# Output of a DFT surrogate for real and hypothetical materials

Crystal  Space group  Case  Theory  Result
V2Si4O13  I4122  -  ML-r2SCAN  effective mass of electrons 17.5 m_e
Ni3TiAs2F4  P-3m1  (01-12) surface  ML-r2SCAN  surface energy σ 0.41 J m⁻²